ML-DFT-r2SCAN predicts that Ba2Ru2Si2C (space group C2/m) has a bare conduction-electron plasma energy E$_{p}$ of 2.98 eV.

ML-DFT-r2SCAN gives Sc4Au3Al (space group R-3m) a bare conduction-electron plasma energy E$_{p}$ of 3.87 eV.

ML-DFT-r2SCAN gives Ti$_{4}$ZnC$_{2}$Bi (space group P$\bar{6}$m2) a bare conduction-electron plasma energy E$_{p}$ of 3.73 eV.

ML-DFT-r2SCAN gives Co4GaS8 (space group F-43m) a bare conduction-electron plasma energy E$_{p}$ of 1.29 eV.

ML-DFT-r2SCAN gives Y$_{5}$Ir$_{2}$Ag (space group I4/mcm) a bare conduction-electron plasma energy E$_{p}$ of 2.25 eV.

ML-DFT-r2SCAN predicts that BaIn$_{8}$Ag$_{2}$Pt$_{5}$ (space group P$\bar{3}$m1) has a bare conduction-electron plasma energy E$_{p}$ of 4.79 eV.

ML-DFT-r2SCAN gives Pr2ScGa3Ag3 (space group P-3m1) a bare conduction-electron plasma energy E$_{p}$ of 3.29 eV.

ML-DFT-r2SCAN predicts that MnV$_{5}$Si$_{7}$W$_{5}$Au (space group F$\bar{4}$3m) has a bare conduction-electron plasma energy E$_{p}$ of 2.33 eV.

ML-DFT-r2SCAN gives Zr$_{5}$Nb$_{5}$V$_{2}$Bi$_{2}$N$_{2}$ (space group C2/m) a bare conduction-electron plasma energy E$_{p}$ of 2.17 eV.

ML-DFT-r2SCAN predicts that La$_{2}$Pd$_{4}$InAl$_{3}$ (space group P$\bar{4}$m2) has a bare conduction-electron plasma energy E$_{p}$ of 4.37 eV.

ML-DFT-r2SCAN predicts that Y2N3Ge2 (space group C2/m) has a bare conduction-electron plasma energy E$_{p}$ of 2.79 eV.

ML-DFT-r2SCAN gives MoNi$_{2}$Zn (space group P4/mmm) a bare conduction-electron plasma energy E$_{p}$ of 5.60 eV.